ML estimates for real and hypothetical materials (not calculations):

Task: estimate the ML-r2SCAN result for the (201) surface of Ca3Cu4Sn3O11 [C2/m].
Answer: γ$_{surf}$ 0.92 J/m^2